Q: What does ML-revTPSS give for N₂₀Re₁₀Zr₃ (space group Pnnm)?
A: The estimated energy band gap is 0.00 eV.

Q: What does ML-DFT (r2SCAN) give for LiMgP (space group F4̄3m)?
A: The conduction-band effective mass is 0.34 mₑ.

Task: estimate the ML-hybrid DFT (HSE06) result for NiAg2RuO6 (space group C2/c).
Answer: estimated energy band gap 0.41 eV

Task: estimate the ML-DFT (r2SCAN) result for La2ScBe2 (space group P21/m).
Answer: ħω_p 2.46 eV

Task: estimate the ML-DFT (r2SCAN) result for Co₂GeMn₂PRh₂ (space group P4̄m2).
Answer: E_form -0.48 eV per atom

Task: estimate the ML-PBE0 result for Ac₂C₂O₁₂SbV (space group P2).
Answer: static dielectric constant κ 11.2

Q: What does an ML model of a learned potential give for a-As₃₁Se₃₁Si₁₀Te₂₈?
A: The ρ is 4.41 g/cm^3.

Task: estimate the ML model of a dielectric-dependent hybrid+SOC result for CaHfO3/CaTiO3 on BiAl0.25Sc0.75O3(001) (remark: this method failed a lab check).
Answer: band offset CBM(second layer) − CBM(first layer) -2.45 eV